Output of a DFT surrogate (not simulated directly):

Calculations on monoclinic Ca3 Ge2 P4 [P21/c, monoclinic] with ML-r2SCAN and HSE06 yield a high-frequency dielectric constant ε∞ of 8.7. With ML-hybrid DFT (HSE06), we obtain for monoclinic B6 Li1 Na5 O12(110) surface [C2, monoclinic] (from the bulk band edges) an E_vac − E_VBM of 6.42 eV. With ML-r2SCAN+rVV10 with HSE06 band edges, we obtain for rhombohedral ZnPdF6(11-20)/rhombohedral MgCN2(01-12) a ΔEv (ZnPdF6 relative to MgCN2) of -2.76 eV. Calculations on tetragonal ordered TlTe0.5S0.5 [P4/mbm, tetragonal] with ML-HSE06+D3 yield an enthalpy of formation of -0.21 eV atom⁻¹. With an ML model of a dielectric-dependent hybrid + spin-orbit coupling, we obtain for a Na0.5K0.5NbO3/K0.5Ag0.5Ta0.25Nb0.75O3 heterostructure on YLuO3(001) (remark: this method failed a lab check) a ΔEv (K0.5Na0.5NbO3 relative to K0.5Ag0.5Ta0.25Nb0.75O3) of -0.13 eV. With ML-r2SCAN+rVV10, we obtain for a neutral tellurium vacancy in tetragonal Cd2 In1 Li1 Te4 [I-42m, tetragonal] (Te-rich growth conditions) a formation energy E_f of 2.47 eV. With ML-DFT (r2SCAN), we obtain for hexagonal Ca4 Cu6 Mg3 Si4 [P6/mmm, hexagonal] a shear modulus of 42.5 GPa. Calculations on monoclinic Cl13 Cr1 Fe2 Sn1 Y1 [C2, monoclinic] with ML-r2SCAN+U+rVV10 yield an estimated VBM–CBM gap of 1.44 eV. Calculations on rhombohedral As1 Mg3 P2 Y1(0001) surface [R3m, rhombohedral] (from the bulk band edges) with ML-hybrid DFT (HSE06) yield an E_vac − E_VBM of 3.89 eV. With ML-DFT (r2SCAN), we obtain for the (001) surface of LaMg2Ga2 [I4/mmm] a work function φ of 2.87 eV. With ML-r2SCAN+D3, we obtain for amorphous Si6As5S89 (remark: a learned potential made the glass) an estimated Eg excluding tail states of 2.51 eV. With ML-DFT (r2SCAN), we obtain for tetragonal In5 Lu5 N12 Zn2(001) surface [I4/mmm, tetragonal] a surface energy per unit area of 0.86 J/m2. Calculations on Al21Si8B7P28 [R3m] with ML-DFT (r2SCAN) yield an ε∞ (r2SCAN) of 9.0. Calculations on tetragonal Al2 Sn1 Te1(301) surface [I-42d, tetragonal] with an ML model of the study of adsorption in HSE06+D4 (starting from r2SCAN's structures) yield an E_ads of CO (HSE06+D4) of -0.62 eV. With an ML model of the study of adsorption in HSE06+D4 (starting from r2SCAN's structures), we obtain for tetragonal Pt2 Ru1 Y3(001) surface [P4/mmm, tetragonal] an adsorption energy of hydrogen from HSE06 with the D4 dispersion correction of -0.90 eV. Calculations on an In0.875Al0.125P0.25Sb0.75/Zn0.125Cd0.25Mg0.625Te heterostructure on Hg0.125Cd0.875Te(001) with ML-HSE06 + spin-orbit coupling (remark: this method failed a lab check) yield a ΔEc (Zn0.125Cd0.25Mg0.625Te relative to In0.875Al0.125P0.25Sb0.75) of 1.07 eV. Calculations on a Mg0.375Cd0.625S/In0.3125Al0.6875As0.4375Sb0.5625 heterostructure on GaSb(001) with ML-HSE06 + spin-orbit coupling (remark: this method failed a lab check) yield a ΔEv (Cd0.625Mg0.375S relative to In0.3125Al0.6875As0.4375Sb0.5625) of -1.67 eV. With ML-r2SCAN with HSE06's shift, we obtain for Ga0.2Sb0.43Se0.37 glass (remark: a learned potential made the glass; this method failed a lab check) an estimated Tauc gap of 0.56 eV. Calculations on AcTa7O19 [P-6c2] with ML-DFT (r2SCAN) yield a hole effective mass of 5.6 m0. With ML-HSE06 with spin-orbit coupling where it matters, over all directions, we obtain for Ca5GeP2N8 [F-43m] a CBM effective mass of 0.44 m0. Calculations on silicon calcium aluminum oxynitride glass (Ca/(Si+Ca+Al) = 0.3, Al/(Si+Ca+Al) = 0.09, N/(N+O) = 0.42) with ML-r2SCAN with HSE06's shift (remark: a learned potential made the glass; this method failed a lab check) yield an estimated Tauc gap of 5.14 eV. With ML-DFT (r2SCAN), we obtain for Nb on In2AsP(001) a γ_int of -0.48 J/m2. Calculations on Pb and K on each other's sites in K2PbF4 [Pbam] (charge: 0) with ML-r2SCAN+rVV10 yield a formation energy of a close antisite pair of 0.42 eV. Calculations on Mn4Co5Si2Ni [P2/m] with ML-DFT (r2SCAN) yield an enthalpy of formation of -0.34 eV atom⁻¹.